InAs0.75P0.25/AlAs0.3125Sb0.6875 on AlAs0.4375Sb0.5625(001)
functional: ML-HSE06 with spin–orbit coupling
remark: this method failed a lab check
conduction band offset (second layer relative to the first layer): 1.04 eV

LiPr2W3O13 in #38
functional: ML-DFT (r2SCAN)
ion-clamped dielectric constant (r²SCAN): 4.70

(10-10) ThMg3ZrCo3 surface in #194
functional: an ML model of the study of adsorption in HSE06 (starting from r²SCAN's structures)
energy of hydrogen adsorption with the Heyd–Scuseria–Ernzerhof (HSE06) functional: -0.80 eV

Fr3VTe3Se in #62, temperature: 300
functional: ML-r²SCAN+rVV10
mean κ_lat at 300 K with no phonon–isotope scattering (r2SCAN phonon BTE): 0.240 W/mK

BeAs2 in #14
functional: ML-DFT (r2SCAN)
remark: without LO-TO splitting
highest-frequency Γ mode without LO–TO splitting: 591 cm-1

melt-quenched amorphous Ge7Te50Se43
functional: ML-r²SCAN+rVV10
remark: a learned potential made the glass
formation energy per atom (E_form): 0.06 eV atom⁻¹

NaTaO3/SrSnO3 heterojunction, strained to SrSnO3 (001)
functional: an ML model of a dielectric-dependent hybrid with spin–orbit coupling
remark: this method failed a lab check
valence band offset (first layer relative to the second layer): 0.53 eV

(001) NaMgInSbAs surface in #62
functional: ML-r²SCAN+rVV10
surface energy σ: 0.55 J/m2